This document contains no calculations or measurements, only machine-learned estimates of what each named method would give. Some random noise has been added.

The entry for the complex formed by a Cu interstitial and a Mo interstitial (Cu_i–Mo_i) in silicon-I records the estimated HSE binding energy (neutral pair from neutral constituents, positive means attraction) as 0.57 eV.
If you need the interfacial segregation energy (energy at the preferred interface site, taking the semiconductor interior as zero) for the Mg_Ge substitutional defect at the interface of Ge(001) with an overlayer of TiₓZr₁₋ₓO₂ (x = 0.8) (remark: an idealized interface; a learned potential made the glass), estimated r²SCAN gives -2.5 eV.
For a system consisting of CuAu(101) on LiF(001) (rock salt structure) with 1/2 ML of Cr between them (remark: this method failed a lab check: a work of adhesion's change between two substrates), the estimated r2SCAN+rVV10 relaxed separation work (lower of the values for leaving the impurity on the film or on the substrate) is about 0.81 J m⁻².
The estimated HSE value of the total binding energy (fully separated minus clustered, neutral charge states throughout) for the dopant-decorated vacancy Te2ZnV in α-germanium is 6.1 eV.
The estimated HSE complex binding energy (neutral pair from neutral constituents, energy released on pairing) for the Nb-Ag pair (Nb_i–Ag_Ge) in zinc-blende Si0.5Ge0.5 (ordered arrangement of the alloy atoms) is about 2.0 eV.
In estimated HSE, the sequential binding energy (energy with which the preformed neutral cluster holds one further neutral interstitial) associated with one N atom in an interstitial position bound to the P2V cluster in diamond-cubic germanium (Fd-3m) is 2.43 eV.
Entry for the Er₅Si₃ (Mn5Si3 type)/Si(111) interface with the Ru_i defect (remark: an idealized interface): estimated r²SCAN segregation energy (dopant energy at the best interface site minus that inside the semiconductor) = about -2.1 eV.
Estimated binding energy (positive if they attract) (between neutral defects) for a nearest-neighbor Fe_{i}–Al_{Ti} pair in anatase titanium dioxide (#141) (estimated HSE): about 3.6 eV.
For a system consisting of a cadmium–ruthenium defect pair (CdSi–RuSi) in diamond cubic Si, the estimated HSE association energy (positive if bound) for neutral pair from neutral constituents is about 0.2 eV.
